Surrogate-model predictions

At the estimated HSE06 level, substitutional C on the O site directly beside an extra Cl atom between lattice sites in hexagonal La2O3 shows a binding energy of the 0 complex of 1.6 eV.

At the estimated HSE06 level, the Sn-on-Ga substitution with Na occupying one Ga site as its nearest neighbour in monoclinic Ga2O3 (remark: shallow levels aren't counted) shows a transition level above valence band (+1/0) of 0.82 eV.

At the ML-predicted HSE06 level, sodium substituting for hafnium paired with yttrium at a hafnium site in m-HfO2 (remark: shallow levels aren't counted) shows a charge transition level (+1/0) below the conduction band minimum of 5.2 eV.

According to ML-predicted HSE06, the Fe_i-O_i complex in crystalline InGaZnO4, with Ga and Zn ordered in rows (remark: shallow levels aren't counted) has a 0/-1 level relative to the VBM of 2.66 eV.

At the ML-HSE06 level, F on As's site next to Ga on Al's site in zinc-blende AlAs (F-43m) (remark: shallow levels aren't counted) shows a transition level for 0/-2 relative to the VBM of 1.89 eV.

At the ML-HSE06 level, one F atom in place of a host O atom directly beside substitutional Na on the Hf site in Hf0.5Zr0.5O2 in hafnia's polar orthorhombic form, with Hf and Zr in alternate (001) planes shows a fixed-charge binding energy for F_O(+1) + Na_Hf(+1) → F_O–Na_Hf(+2) of 0.47 eV.

According to estimated HSE06, a Na_Cu substitution paired with an extra, interstitial potassium atom in cuprite (Cu2O) has an equilibrium binding energy at mid-gap of 0.12 eV.

At the ML-HSE06 level, a missing Sc atom beside a Re_Sc substitution in C-type Sc2O3 (remark: shallow levels aren't counted) shows a transition level above valence band (+3/0) of 1.12 eV.

At the ML-estimated HSE06 level, Ba at a site normally held by Ga adjacent to a vacant Ga site in α-GaN (remark: shallow levels aren't counted) shows a (+1/0) level measured from the valence band maximum of 0.85 eV.

According to ML-estimated HSE06, Cd on Al's site next to Re on Al's site in θ-Al2O3 (remark: shallow levels aren't counted) has a ε(0/-1) − E_V of 4.51 eV.

According to estimated HSE06, the Sb-on-C substitution next to Sn on the C sublattice in diamond (remark: shallow levels aren't counted) has a position of the +1/-1 level above the VBM of 5.13 eV.

At the ML-HSE06 level, a complex of lithium in place of one gallium atom and nitrogen replacing a phosphorus atom in zinc-blende GaP shows an equilibrium binding energy at mid-gap of 0.59 eV.

According to ML-predicted HSE06, Al on the Si sublattice immediately neighbouring Ba at a site normally held by Si in α-quartz SiO2 (remark: shallow levels aren't counted) has a +2/+1 level below the conduction band minimum of 7.56 eV.

At the ML-HSE06 level, the Te_Sb-Cu_i complex in GaSb-I (remark: shallow levels aren't counted) shows a +2/0 level relative to the VBM of 0.62 eV.

According to estimated HSE06, the P_In-Zn_In pair in bixbyite In2O3 has a binding energy (positive if they attract) (P_In(+2) + Zn_In(0) → P_In–Zn_In(+2)) of 0.8 eV.

According to estimated HSE06, the B_Si-Te_O pair in HfSiO4 (I41/amd) (remark: shallow levels aren't counted) has a ε(0/-1) − E_V of 2.78 eV.

According to ML-estimated HSE06, Lu on Mo's site next to interstitial Li in 2H-MoS2 has a defect-pair binding energy for Lu_Mo(-1) + Li_i(+1) → Lu_Mo–Li_i(0) of 0.4 eV.

At the ML-estimated r2SCAN level, Si-site In with an adjacent Si vacancy in fluorite-type NiSi2 shows an activation energy for migration of 1.96 eV.

According to ML-predicted HSE06, the Ca-on-Al substitution paired with As substituting for N at nearest-neighbour distance in wurtzite AlN (remark: shallow levels aren't counted) has a +2/+1 level relative to the VBM of 1.21 eV.

At the ML-predicted HSE06 level, Au replacing a Si atom next to Zn at a Si site in diamond cubic Si shows a binding energy, neutral complex from neutral partners of 1.68 eV.

According to ML-HSE06, N occupying one P site adjacent to the La-on-In substitution in zinc-blende InP has a reaction energy gain for La_In(0) + N_P(0) → La_In–N_P(0) of 0.47 eV.

At the ML-HSE06 level, the Mg_B-Sn_B complex in h-BN (P63/mmc) shows a pair binding energy at total charge 0 of 1.39 eV.

At the surrogate HSE06 level, a complex of interstitial Mn and an extra, interstitial O atom in wurtzite ZnO (P63mc) shows a neutral complex dissociation energy of 0.5 eV.

According to ML-HSE06, the P_Si-Be_i complex in 4H-SiC has a reaction energy gain for P_Si(+1) + Be_i(0) → P_Si–Be_i(+1) of 0.29 eV.